Estimated by a model fitted to DFT

wurtzite AlN, complex of Mg on the Al site and a N interstitial by ML-predicted HSE06 (remark: shallow levels aren't counted) → ε(+2/+1) − E_V 0.84 eV
BN [F-43m], one Mg atom in place of a host B atom next to F at an interstitial site by ML-estimated HSE06 (remark: shallow levels aren't counted) → E(0/-1) − E_VBM 2.16 eV
rutile (TiO2), one Lu atom in place of a host Ti atom directly beside the Sr-on-Ti substitution by estimated HSE06 → binding energy (positive if they attract) (Lu_Ti(0) + Sr_Ti(0) → Lu_Ti–Sr_Ti(0)) 0.3 eV
A-La2O3, Sc_La substitutional defect with Si at a site normally held by La as its nearest neighbour by surrogate HSE06 → binding energy (positive if they attract) (Sc_La(+1) + Si_La(+1) → Sc_La–Si_La(+2)) 0.36 eV
diamond cubic Si [Fd-3m], vacant Si site in the first coordination shell of Al on the Si sublattice by ML-HSE06 → energy released by the reaction Al_Si(-1) + v_Si(+1) → Al_Si–v_Si(0) 1.61 eV
beta-SiC, B_Si-O_i complex by ML-HSE06 → pair binding energy (B_Si(0) + O_i(+1) → B_Si–O_i(+1)) 1.88 eV
β-Ga2O3 [C2/m], As on O's site next to S on O's site by surrogate HSE06 (remark: shallow levels aren't counted) → transition level below conduction band (+5/+3) 3.13 eV
InP [F-43m], Pt migration by the interstitial mechanism, zinc-blende, charge +2 by surrogate r2SCAN → long-range migration barrier 1.05 eV
zircon (ZrSiO4), B on Si's site next to Sc on Zr's site by ML-HSE06 (remark: shallow levels aren't counted) → transition level above valence band (-1/-2) 1.6 eV
α-quartz SiO2, Cr_i interstitial beside interstitial chromium by ML-predicted HSE06 (remark: shallow levels aren't counted) → distance of the 0/-1 level below the conduction band 0.47 eV
2H-WS2 [P63/mmc], nearest-neighbour pair of a single Li atom replacing W and the Mo-on-W substitution by ML-HSE06 (remark: shallow levels aren't counted) → energy of the -1/-2 transition above the valence band top 0.71 eV
bulk 2H-MoS2, nearest-neighbour configuration of Zn at a site normally held by Mo and a single P atom replacing S by ML-HSE06 → binding energy (positive if they attract) (Fermi level at the valence band's top) 1.12 eV
alpha-Al2O3 [R-3c], Mn on Al's site next to interstitial vanadium (V, which isn't a vacancy) by surrogate HSE → pair binding energy for Mn_Al^{•} + vanadium_i^{•••} -> (Mn_Al–vanadium_i)^{••••} (> 0 is attractive) -1.11 eV
monoclinic HfO2, Ba on Hf's site next to Mn on Hf's site by ML-predicted HSE06 → binding energy with the Fermi level at the host's own trapped hole's level 0.27 eV
AlAs [F-43m], Br atom at an interstitial site in the +3 charge state, zinc-blende by ML-r2SCAN → migration barrier 1.71 eV
GaSb [F-43m], Cd substituting Ga and migrating via a Ga vacancy in charge state -4, zinc-blende by ML-r2SCAN → rate-limiting migration barrier 1.98 eV